{"formula": "monoclinic AgBSeS", "sg": "Cc, monoclinic", "case": "selenium-site nitrogen", "xc": "ML-r2SCAN+rVV10 with HSE06 band edges", "remark": "further charges may be stable", "(0/-1) defect level above the top of the valence band [eV]": 0.19}
{"formula": "Hf2In5Ge4", "sg": "Cmm2", "xc": "ML-r²SCAN", "remark": "without LO-TO splitting", "top zone-centre optical mode [1/cm]": 225}
{"formula": "Cs2In4Ge2Te3S3", "sg": "R-3", "case": "(01-12) surface", "xc": "ML-r2SCAN+rVV10", "ionization potential (IP) [eV]": 4.32}
{"formula": "monoclinic TlPO2", "sg": "Cc, monoclinic", "xc": "ML-rev-vdW-DF2", "formation energy [eV atom⁻¹]": -1.55}
{"formula": "monoclinic Ba2(AsO4)F", "sg": "Cm, monoclinic", "xc": "ML-HSE06", "estimated energy band gap [eV]": 5.99}
{"formula": "CoAu2F8", "sg": "I41/a", "xc": "ML-r2SCAN+U", "remark": "without LO-TO splitting", "top zone-centre optical mode [1/cm]": 609}
{"formula": "Sb2SiS4", "sg": "R-3m", "xc": "ML-HSE06+D3", "estimated energy band gap [eV]": 0.30}
{"formula": "a-Ga0.59As0.21S0.2", "xc": "ML-HSE06", "remark": "a learned potential made the glass", "estimated band gap excluding tail states [eV]": 2.04}